Approximate values: calculated results with some random noise added.

For a system consisting of a defect pair of a selenium-site vacancy and a selenium-site vacancy in 2H-WSe₂, the approximate HSE association energy (isolated defects minus complex) for V_Se⁻ + V_Se⁰ → (V_Se–V_Se)⁻ is about 0.81 eV.
For reference, the approximate HSE association energy (isolated defects minus complex) for neutral defects for Na on Zn's site next to interstitial H in wurtzite ZnO (P63mc) (remark: a level of Na_Zn may be missing) is about 3.59 eV.
If approximate HSE is used for Wᵢ migration in Al₂O₃ (No. 167, corundum, q=+2, unpaired electrons: 2) (remark: 1 of the search's elastic bands or relaxations gave no result, which could hide a lower path), the resulting migration barrier along [0 0 1] is 3.76 eV.
Using approximate r²SCAN+rVV10 with HSE06 band edges, we find that the CBO (ZrNCl relative to BiClTe) for a ZrNCl/BiClTe van der Waals heterostructure is about -0.1 eV.
